Approximate values from a learned model for materials that may not exist.

W₂PtNi₁₆ZnLa₆ (P1̄, no. 2) / ML-r2SCAN meta-GGA / atomisation energy per atom: 4.96 eV atom⁻¹
Ho2Fe7O11 (C2/m), (001) surface / ML-r2SCAN meta-GGA / half the trace of the surface stress tensor (tensile positive): 0.06 N/m
Cu₁₅TaSb₄ (P4/mmm, no. 123) / ML-r2SCAN meta-GGA / site magnetic moment (max.): 0.353 μB
Nb2V2Ir (I4/mmm) / ML-r2SCAN meta-GGA / resistivity × MFP along the best axis: 10.4 ×10⁻¹⁶ Ω m²